# Values estimated by a neural network for real and hypothetical materials

ML-DFT-HSE06 gives Hf<sub>7</sub>Mg<sub>8</sub>SnO<sub>24</sub> (hafnium magnesium tin oxide) [R-3, No. 148] a predicted electronic band gap of 6.32 eV.
ML-GW (G0W0 from r²SCAN) predicts that AgSc<sub>2</sub>NbO<sub>6</sub> (silver scandium niobium oxide) [Cm, No. 8] has a predicted electronic band gap of 4.12 eV.
ML-HSE06 with spin-orbit coupling predicts that CuAu<sub>5</sub>Se<sub>3</sub> (copper gold selenide) [P-1, No. 2] has a predicted electronic band gap of 0.00 eV.
ML-DFT-HSE06 gives Ba<sub>2</sub>NpO<sub>3</sub>N [Immm, No. 71] a predicted electronic band gap of 2.38 eV.
ML-G0W0 with spin-orbit coupling predicts that Na2HgZrTe4 [I-4] has a predicted electronic band gap of 2.36 eV.
ML-DFT-HSE06 gives Tl3Eu2O4 [P21/m] a predicted electronic band gap of 0.00 eV.
ML-DFT-HSE06 gives La<sub>2</sub>TeN [R-3m, No. 166] a predicted electronic band gap of 0.00 eV.
ML-DFT-HSE06 predicts that K<sub>9</sub>Rb<sub>3</sub>Na<sub>3</sub>AgTe<sub>8</sub> [P-1, No. 2] has a predicted electronic band gap of 2.60 eV.
ML-DFT-HSE06 predicts that Cs<sub>2</sub>HgTe<sub>2</sub> (cesium mercury telluride) [I4/mmm, No. 139] has a predicted electronic band gap of 2.26 eV.
ML-DFT-HSE06 gives BeZnCd<sub>4</sub>I<sub>12</sub> (beryllium zinc cadmium iodide) [P4, No. 75] a predicted electronic band gap of 3.30 eV.
ML-DD-r²SCANH with spin-orbit coupling gives LiZnAlAsP [Pmm2, No. 25] a predicted electronic band gap of 1.87 eV.
ML-DFT-HSE06 gives FeRhCl<sub>6</sub> (iron rhodium chloride) [P-31c, No. 163] a predicted electronic band gap of 2.48 eV.
ML-DFT-HSE06 predicts that BaScGaB<sub>2</sub>O<sub>7</sub> [Cm, No. 8] has a predicted electronic band gap of 6.02 eV.
ML-DFT-HSE06 gives CsGa<sub>3</sub>F<sub>8</sub> (cesium gallium fluoride) [P4/nmm, No. 129] a predicted electronic band gap of 5.18 eV.
ML-DFT-HSE06 predicts that La<sub>8</sub>Y<sub>7</sub>VO<sub>24</sub> (lanthanum yttrium vanadium oxide) [P-1, No. 2] has a predicted electronic band gap of 3.30 eV.
ML-DFT-HSE06 gives MoB<sub>2</sub>O<sub>6</sub> [P2/c, No. 13] a predicted electronic band gap of 3.82 eV.
ML-DFT-HSE06 predicts that CaNiAs<sub>2</sub> (calcium nickel arsenide) [Pbam, No. 55] has a predicted electronic band gap of 0.00 eV.
ML-DFT-HSE06 predicts that BeZr<sub>3</sub>N (beryllium zirconium nitride) [Cmcm, No. 63] has a predicted electronic band gap of 0.00 eV.
ML-GW (G0W0 from HSE06) predicts that Sc<sub>2</sub>O<sub>2</sub>Se [P6<sub>3</sub>/mmc, No. 194] has a predicted electronic band gap of 2.94 eV.
ML-DD-RSH-CAM with spin-orbit coupling predicts that LiSiSe<sub>2</sub> [P-1, No. 2] has a predicted electronic band gap of 3.19 eV.
ML-DFT-HSE06 gives Zn6PtO8 [Fm-3m] a predicted electronic band gap of 2.96 eV.
ML-DFT-HSE06 predicts that Sr2Pd4SnBi3 [P-4m2] has a predicted electronic band gap of 0.00 eV.
ML-DD-r²SCANH with spin-orbit coupling gives Ba3In2WO9 [P-3m1] a predicted electronic band gap of 4.81 eV.
ML-DFT-HSE06 gives Li9V3Zn8S20 [C2/m] a predicted electronic band gap of 1.28 eV.
ML-DFT-HSE06 gives the Sr-Zn-Al-Mn compound SrZn<sub>4</sub>Al<sub>10</sub>Mn<sub>20</sub> [I-4, No. 82] a predicted electronic band gap of 0.00 eV.
ML-DFT-HSE06 gives NbVS<sub>4</sub> (niobium vanadium sulfide) [Cmm2, No. 35] a predicted electronic band gap of 0.41 eV.
ML-DFT-HSE06 predicts that TiSn3O8 [Pmm2] has a predicted electronic band gap of 3.57 eV.
ML-DFT-HSE06 gives ZrGa<sub>6</sub>Co<sub>3</sub>Sn<sub>2</sub>S<sub>16</sub> [P1, No. 1] a predicted electronic band gap of 1.49 eV.
ML-DFT-HSE06 gives KAcGe (potassium actinium germanide) [Pnma, No. 62] a predicted electronic band gap of 0.54 eV.
ML-G0W0 with spin-orbit coupling gives LaPO<sub>4</sub> [I4<sub>1</sub>/amd, No. 141] a predicted electronic band gap of 8.70 eV.
an ML model of an optimally tuned hybrid gives Li<sub>2</sub>Mg<sub>3</sub>Re<sub>6</sub>O<sub>16</sub> (lithium magnesium rhenium oxide) [P2<sub>1</sub>, No. 4] a predicted electronic band gap of 2.61 eV.
ML-DFT-HSE06 predicts that LuNbO<sub>3</sub> (lutetium niobium oxide) [C2/m, No. 12] has a predicted electronic band gap of 1.44 eV.